Machine-learning estimates, not calculations

monoclinic HfO2, extra, interstitial Li atom beside a F interstitial | ML-estimated HSE06 | charge-conserving binding energy for F_i(0) + Li_i(+1) → F_i–Li_i(+1) 0.45 eV
SiC, interstitially diffusing Be [0], 3C | ML-estimated r2SCAN | hopping barrier for long-range diffusion 2.08 eV
HfZrO4 (Pc), Ta_Zr-H_i complex, an ordered alloy | estimated HSE06 | binding energy of the pair in charge state -4 0.12 eV
silicon, complex of Ag replacing a Si atom and a Cl_Si substitution | ML-predicted HSE06 (remark: shallow levels aren't counted) | 0/-1 level, VBM-referenced 1.12 eV